Properties predicted by machine learning for real and hypothetical materials (not first-principles results)

α-CdP2 (100)/InSe (0001) (P-6m2) by ML-r2SCAN+rVV10 (remark: this method failed a lab check) -> ideal work of separation 0.31 J m⁻²
Sc2SiO5 (scandium monosilicate) (No. 15), (1 0 -1) slab by ML-r2SCAN+rVV10 -> ionization energy 7.56 eV